Surrogate-model predictions for real and hypothetical materials.

Compound & Space group & Case & Theory & Remark & (+/0) CTL above the VBM [eV] \\
\hline
rhombohedral CdMg4Se5 & R3m, #160 & selenium-on-magnesium antisite & ML-HSE & further charges may be stable & 0.6 \\
orthorhombic CsSbSe2 & Pbca, #61 & fluorine dopant on a selenium site & ML-r²SCAN+rVV10 with HSE06 band edges & further charges may be stable & 1.2 \\
cubic copper tantalum telluride (Cu3TaTe4) & P-43m, #215 & vanadium dopant on a copper site & ML-r²SCAN+rVV10 with HSE06 band edges & further charges may be stable & 0.5 \\
tetragonal KBeP & P4/nmm, #129 & vanadium dopant on a potassium site & ML-HSE & further charges may be stable & 0.9 \\
orthorhombic cesium pertechnetate (CsTcO4) & Pbcn, #60 & vacant oxygen site & ML-DD-RSH-CAM & further charges may be stable & 5.0 \\
tetragonal palladium(II) sulfide (PdS) & P42/m, #84 & chlorine dopant on a sulfur site & ML-HSE & further charges may be stable & 0.8 \\
orthorhombic CaLaScTe4 & Fdd2, #43 & calcium interstitial & ML-HSE & further charges may be stable & 1.2 \\
rhombohedral Ra3(AsO4)2 & R-3m, #166 & oxygen interstitial & ML-DD-RSH-CAM & further charges may be stable & 2.7 \\
LuAlMoO6 & Pna21 & Zr on Lu's site & ML-r²SCAN & further charges may be stable & 3.0 \\
tetragonal cesium perchlorate (CsClO4) & I41/a, #88 & interstitial boron atom & ML-HSE & further charges may be stable & 3.9 \\
cubic silicon (Si) & Fd-3m, #227 & substitutional tellurium & ML-r²SCAN with HSE06 band edges & further charges may be stable & 1.0 \\
rhombohedral Cs2TiTe3O12 & R-3m, #166 & vacant oxygen site & ML-HSE & further charges may be stable & 2.3 \\
MgHfN2 & I41/amd & C on N's site & ML-HSE & further charges may be stable & 0.2 \\
triclinic scandium sesquisulfide (Sc2S3) & P-1, #2 & chlorine dopant on a sulfur site & ML-r²SCAN+rVV10 with HSE06 band edges & further charges may be stable & 2.2 \\
monoclinic LiIrSi2O6 & C2/c, #15 & vacant iridium site & ML-HSE & further charges may be stable & 0.3 \\
trigonal BiRhTeO6 & P-31c, #163 & oxygen interstitial & ML-HSE & further charges may be stable & 0.5 \\
monoclinic K2Sc2SnSe6 & C2/m, #12 & potassium-on-scandium antisite & ML-r²SCAN+rVV10 with HSE06 band edges & further charges may be stable & 0.2 \\
MgZn7O8 & Cm & F on O's site & ML-HSE & further charges may be stable & 2.8 \\
monoclinic fluorosulfonyl azide (N3SO2F) & Cc, #9 & vacant nitrogen site & ML-DD-RSH-CAM & further charges may be stable & 3.2 \\
tetragonal silicon disulfide (SiS2) & I-42d, #122 & nitrogen dopant on a sulfur site & ML-r²SCAN with HSE06 band edges & further charges may be stable & 0.3 \\
monoclinic K3TbNd2Mo2O12 & C2/c, #15 & oxygen interstitial & ML-r²SCAN with HSE06 band edges & further charges may be stable; 4f levels left out & 1.2 \\
hexagonal lithium metaaluminate (LiAlO2) & P63/mmc, #194 & aluminum-on-lithium antisite & ML-r²SCAN with HSE06 band edges & further charges may be stable & 6.1 \\
triclinic C16H16Ag2F6N2O6S4 & P-1, #2 & vacant fluorine site & ML-r²SCAN with HSE06 band edges & further charges may be stable & 0.6 \\
ZnSnAsSb & Cc & Sn on Zn's site & ML-HSE & further charges may be stable & 0.5 \\